At the ML model of a dielectric-dependent hybrid+SOC level, NaNb₀.₇₅Ta₀.₂₅O₃/NaSb₀.₅Nb₀.₅O₃, (001) orientation, at the in-plane lattice constant of PrYO₃ (remark: this method failed a lab check) shows a conduction band step from NaTa₀.₂₅Nb₀.₇₅O₃ to NaNb₀.₅Sb₀.₅O₃ of 0.31 eV.

At the ML model of a dielectric-dependent hybrid+SOC level, LaSc₀.₂₅Ga₀.₇₅O₃/yttrium scandate, (001) orientation, at the in-plane lattice constant of PbHf₀.₅Ge₀.₅O₃ (remark: this method failed a lab check) shows a conduction band step from LaGa₀.₇₅Sc₀.₂₅O₃ to YScO₃ of 0.24 eV.

According to an ML model of a dielectric-dependent hybrid+SOC, strontium titanate/BaGe₀.₂₅Ti₀.₇₅O₃, (001) orientation, at the in-plane lattice constant of SrTiO₃ (remark: this method failed a lab check) has a conduction band step from SrTiO₃ to BaTi₀.₇₅Ge₀.₂₅O₃ of -0.13 eV.

According to an ML model of a dielectric-dependent hybrid+SOC, Pb₀.₅Sr₀.₅SnO₃/Ba₀.₅Pb₀.₅Hf₀.₂₅Sn₀.₇₅O₃, (001) orientation, at the in-plane lattice constant of PbZr₀.₇₅Ti₀.₂₅O₃ (remark: this method failed a lab check) has a conduction band step from Sr₀.₅Pb₀.₅SnO₃ to Ba₀.₅Pb₀.₅Hf₀.₂₅Sn₀.₇₅O₃ of 0.75 eV.

According to an ML model of a dielectric-dependent hybrid+SOC, YInO3/Ba0.5Sr0.5Zr0.75Sn0.25O3 on BaSnO3(001) (remark: this method failed a lab check) has a conduction band step from YInO₃ to Ba₀.₅Sr₀.₅Zr₀.₇₅Sn₀.₂₅O₃ of 0.86 eV.

According to an ML model of a dielectric-dependent hybrid+SOC, Bi₀.₅La₀.₅InO₃/silver tantalate, (001) orientation, at the in-plane lattice constant of PbHf₀.₅Ti₀.₅O₃ (remark: this method failed a lab check) has a conduction band step from La₀.₅Bi₀.₅InO₃ to AgTaO₃ of -0.84 eV.

According to an ML model of a dielectric-dependent hybrid+SOC, Pb₀.₅Ba₀.₅HfO₃/LaSc₀.₅Al₀.₅O₃, (001) orientation, at the in-plane lattice constant of SrZr₀.₅Ti₀.₅O₃ (remark: this method failed a lab check) has a conduction band step from Ba₀.₅Pb₀.₅HfO₃ to LaAl₀.₅Sc₀.₅O₃ of 1.79 eV.

At the ML model of a dielectric-dependent hybrid+SOC level, β-Al₀.₂₅In₀.₅Ga₁.₂₅O₃/β-AlGa₀.₅In₀.₅O₃, (010) orientation, at the in-plane lattice constant of β-Al₀.₅Ga₁.₅O₃ (remark: this method failed a lab check) shows a conduction band step from β-Al₀.₂₅In₀.₅Ga₁.₂₅O₃ to β-AlIn₀.₅Ga₀.₅O₃ of 0.34 eV.